| Formula | Space group | Case | Theory | Ionization potential [eV] |
|---|---|---|---|---|
| Fe₂O₃ (100) | Pbcn, No. 60 | from the bulk band edges | ML-r2SCAN+U | 6.00 |
| Ca₂PtRhO₆ (201̄) | C2/m, No. 12 | from the bulk band edges | ML-r2SCAN | 4.90 |
| Be₅AlZnCoPo₂ (201̄) | C2, No. 5 | from the bulk band edges | ML-r2SCAN | 4.45 |
| Ba₂Ni₂BrF₇ (100) | P2₁/m, No. 11 | from the bulk band edges | ML-HSE06 | 7.11 |